# Approximate values from a learned model (not first-principles results)

- amorphous La51Al43N6 oxide: ML-r²SCAN+rVV10 (remark: a learned potential made the glass) volumetric mass density 5.08 g/cm³
- amorphous Ge65Ba7Te28: ML-r²SCAN+rVV10 (remark: a learned potential made the glass) volumetric mass density 5.36 g/cm³
- a-(TeO2)0.549(BaO)0.352(La2O3)0.099: ML-r²SCAN+rVV10 (remark: a learned potential made the glass) volumetric mass density 5.42 g/cm³
- a-(SiO2)0.688(WO3)0.237(B2O3)0.075: ML-r²SCAN+rVV10 (remark: a learned potential made the glass) volumetric mass density 3.15 g/cm³
- a-(ZnO)0.78(Ga2O3)0.099(SnO2)0.121: ML-r²SCAN+rVV10 (remark: a learned potential made the glass) volumetric mass density 5.68 g/cm³
- a-MgO0.419N0.387: ML-r²SCAN+rVV10 (remark: a learned potential made the glass) volumetric mass density 2.76 g/cm³
- Ni57Zr27Ga16 amorphous alloy (at.%): ML-DFT-r2SCAN (remark: a learned potential made the glass) volumetric mass density 8.03 g/cm³
- amorphous Zr58Hf42 oxynitride with 50% N: ML-r²SCAN+rVV10 (remark: a learned potential made the glass) volumetric mass density 7.47 g/cm³